{"formula": "YVO4", "sg": "Cmcm", "case": "Mo on V's site", "xc": "ML-DFT-HSE06", "remark": "further charges may be stable", "transition level above valence band (+1/0) [eV]": 4.13}